## trigonal AgVS3 in P3_1
ML-r2SCAN results
predicted direct gap Eg^dir: 0.55 eV

## tetragonal NpCu8 in I4/mmm
ML-r2SCAN results
density: 10.1 g cm⁻³